Properties predicted by machine learning

ML-r2SCAN meta-GGA gives the (100) surface plane of Ca2BN2H (Pnma) an ionization potential of 3.7 eV.
ML-r²SCAN+U+rVV10 gives K4Rb3Mn4TlCl16 (C2/c) a hole mass of 12 m_e.
ML-r2SCAN meta-GGA predicts that AlInTeC (Pc) has an electronic permittivity by r2SCAN of 9.
ML-HSE06 hybrid DFT predicts that LiSrBaMg2AlN4 (P21/m) has an estimated band gap of 2.7 eV.
ML-r2SCAN meta-GGA predicts that SrAg2SiSeS3 (P1) has a mean electron effective mass of 0.27 electron masses.
ML-r²SCAN+rVV10 predicts that SnP2O6 (Cc) has an estimated band gap of 4.5 eV.
ML-r2SCAN meta-GGA gives a crystalline Tc/a-HfO2 gate stack, with 4.5 interfacial O atoms per nm² (remark: a learned potential made the glass; this method failed a lab check) an effective work function of 4.6 eV.
ML-r2SCAN meta-GGA predicts that the (10-11) surface of Sr24Ge5ZrO36 (P-3) has a surface energy of 0.9 J/m².
ML-r²SCAN+rVV10 predicts that TlBiSSe (R3m) has a mean electron effective mass of 0.18 electron masses.
ML-r2SCAN meta-GGA predicts that (V,Ba)Ox-inserted amorphous SiO2/HfO2 (inserted cations: 75% V, 25% Ba) (remark: a learned potential made the glass; this method failed a lab check; the HfO2 is largely crystalline) has a threshold shift of -0.59 V.
ML-r²SCAN+rVV10 predicts that two-layer LaBr2 (remark: this method failed a lab check) has a work of separation of 0.20 J/m².
ML-r2SCAN meta-GGA predicts that the lithium scandium fluoride LiScF4 (I41/a) has a hole mass of 9 m_e.